{"compound": "Ca₇H₁₂Cl₂", "space_group": "C2, no. 5", "method": "ML-DFT (r2SCAN)", "bulk modulus K [GPa]": 45}
{"compound": "SrPt2Sn2", "space_group": "P4/nmm", "method": "ML-DFT (r2SCAN)", "bulk modulus K [GPa]": 97}
{"compound": "MoNb₄C₅", "space_group": "R3̄m, no. 166", "method": "ML-DFT (r2SCAN)", "bulk modulus K [GPa]": 321}
{"compound": "Rb2ReBr5Cl", "space_group": "I4mm", "method": "ML-r²SCAN+rVV10", "bulk modulus K [GPa]": 17}
{"compound": "Pd₃P", "space_group": "I4̄, no. 82", "method": "ML-DFT (r2SCAN)", "bulk modulus K [GPa]": 171}
{"compound": "Sm8Sn5Pt4Pb5", "space_group": "C2/m", "method": "ML-DFT (r2SCAN)", "bulk modulus K [GPa]": 75}
{"compound": "CuZr₂WIn₄", "space_group": "P1, no. 1", "method": "ML-DFT (r2SCAN)", "bulk modulus K [GPa]": 111}
{"compound": "YCl3·6H2O", "space_group": "P2/c", "method": "ML-r²SCAN+rVV10", "bulk modulus K [GPa]": 27}
{"compound": "LaRh₂GeC", "space_group": "Cmcm, no. 63", "method": "ML-DFT (r2SCAN)", "bulk modulus K [GPa]": 159}
{"compound": "C₁₂H₁₆Cl₂O₃S", "space_group": "Fdd2, no. 43", "method": "ML-r²SCAN+rVV10", "bulk modulus K [GPa]": 11}
{"compound": "Al4SnPt3", "space_group": "P4/mmm", "method": "ML-DFT (r2SCAN)", "bulk modulus K [GPa]": 136}
{"compound": "CsCdBr3", "space_group": "Ibam", "method": "ML-r²SCAN+rVV10", "bulk modulus K [GPa]": 18}